Within ML-r²SCAN, NaIrF₅ (space group No. 15) is found to have a ZPVE of 52.2 meV per atom.